Estimated by a model fitted to DFT

## P6/mmm HfB2(0001) on P-4m2 HgCdTe2(100) [zincblende (110)]
estimated r2SCAN+rVV10 results
remark: this method failed a lab check: work of separation
work of separation: 2.5 J/m²

## LaNi2 (111) covered by NdSb (100)
estimated r2SCAN+rVV10 results
work of separation: 1.5 J/m²